Machine-learning estimates for possibly hypothetical materials.

MoCeO4 (space group P1) by ML-r²SCAN+U → estimated least direct gap slope with log volume 3.39 eV
C7H13GaNO9 (space group P-1) by ML-r²SCAN+U+rVV10 → estimated least direct gap slope with log volume 0.76 eV
Na2Ca3Sc2F14 (space group I2_13) by ML-r2SCAN → estimated least direct gap slope with log volume -1.73 eV
NbO2F (space group C2/c) by ML-r2SCAN → estimated least direct gap slope with log volume -2.04 eV
Pb3Cr2(PO4)4 (space group P2_1/m) by ML-r²SCAN+U → estimated least direct gap slope with log volume -2.32 eV
Ag2MgSnSeS3 (space group Cm) by ML-r²SCAN+rVV10 → estimated least direct gap slope with log volume -1.67 eV
Lu3YO6 (space group Ia-3) by ML-r2SCAN → estimated least direct gap slope with log volume -2.54 eV
indium(III) arsenate (space group I-4) by ML-r2SCAN → estimated least direct gap slope with log volume -0.38 eV
Ba3Ra2CaTe6 (space group C2/m) by ML-r²SCAN+rVV10 → estimated least direct gap slope with log volume 2.04 eV
Y(NH3)Cl3 (space group P4/n) by ML-r²SCAN+rVV10 → estimated least direct gap slope with log volume 1.14 eV
MnScTiO5 (space group P2_1/c) by ML-r²SCAN+U → estimated least direct gap slope with log volume 0.73 eV
ErSc7V8Te8O48 (space group P312) by ML-r2SCAN (remark: 4f levels left out) → estimated least direct gap slope with log volume 2.73 eV
Rb2GeZr3O9 (space group P6_3/m) by ML-r2SCAN → estimated least direct gap slope with log volume -3.45 eV
FeCr3(AsO4)4 (space group Pm) by ML-r²SCAN+U → estimated least direct gap slope with log volume 0.37 eV
IrPSe (space group P2_13) by ML-r2SCAN → estimated least direct gap slope with log volume -1.46 eV
zirconium triselenide (space group Cmcm) by ML-r²SCAN+rVV10 → estimated least direct gap slope with log volume 3.54 eV
C8H20Cu3N2O14Nb4 (space group P-1) by ML-r²SCAN+rVV10 → estimated least direct gap slope with log volume 0.23 eV
Ba4Al2Se2S5 (space group P4/mbm) by ML-r²SCAN+rVV10 → estimated least direct gap slope with log volume 0.79 eV
CeHg2OF6 (space group P1) by ML-r²SCAN+rVV10 → estimated least direct gap slope with log volume 0.48 eV
KBaTaO4 (space group I4mm) by ML-r2SCAN → estimated least direct gap slope with log volume 0.36 eV
BaSr(SO4)2 (space group R-3) by ML-r2SCAN → estimated least direct gap slope with log volume -5.26 eV
PdTa2O6 (space group C2/c) by ML-r2SCAN → estimated least direct gap slope with log volume -1.62 eV
MnSnWO6 (space group P-31c) by ML-r²SCAN+U → estimated least direct gap slope with log volume 6.20 eV
CsTa3O6(SO3)2 (space group Cm) by ML-r2SCAN → estimated least direct gap slope with log volume -1.56 eV